Estimated by a model fitted to DFT

Crystal; Symmetry; Case; Functional; Remark; Result
monoclinic HfO2; P21/c; interstitial H paired with an extra, interstitial Mn atom; ML-estimated HSE06; shallow levels aren't counted; (-1/-2) level measured from the valence band maximum 4.83 eV
silicon; -; Lu_Si-Ni_i complex; ML-HSE06; shallow levels aren't counted; thermodynamic charge transition level (+1/0) from the valence band 0.46 eV
3C-SiC; -; Ge_Si-H_i complex; surrogate HSE06; shallow levels aren't counted; transition level above valence band (+1/-1) 1.85 eV